# Properties predicted by machine learning for possibly hypothetical materials

ML-r²SCAN+rVV10 run on KGeCeSe3 in Cmcm, orthorhombic finished: heat of formation = -1.40 eV/atom
ML-DFT-r2SCAN run on BaLaSbO5 in Pna21, orthorhombic, (010) face finished: valence band maximum below the vacuum level = 5.00 eV
ML-r²SCAN+rVV10 run on 1L-GaSe/VTe2 finished: energy per unit area to separate the interface into unrelaxed slabs = 0.25 J m-2
ML-DFT-r2SCAN run on ScNi2Ge in P63/mmc, hexagonal finished: predicted band gap = 0.00 eV
ML-r²SCAN+rVV10 run on C40-type TaSi2 (10−11) with an Os (0001) overlayer (remark: this method failed a lab check) finished: work of separation W_sep = 4.49 J m-2
ML-DFT-r2SCAN run on CaNd3Te4 in Pm-3m, cubic, (210) face finished: γ_surf = 0.60 J m-2
ML-DFT-r2SCAN run on La2Y3Sn2 in C2/m finished: room-temperature resistivity = 139 uOhm cm
ML-RPBE run on NbPt2Cu in I4/mmm, (101) surface finished: DFT-RPBE adsorption energy E_ads of O = -0.85 eV
ML-DFT-r2SCAN run on TiFe2B8Rh in I-4m2, tetragonal, (114) face finished: WF = 4.79 eV
ML-r²SCAN+rVV10 run on K2NaMoO3F3 in R3, rhombohedral finished: heat of formation = -2.70 eV/atom
ML-DFT-r2SCAN run on Ge dissolved in Cu at 550 K finished: Gibbs energy of GB segregation = -0.39 eV
ML-r²SCAN+U run on Ra2MoO4 in Pnma finished: K0 = 76 GPa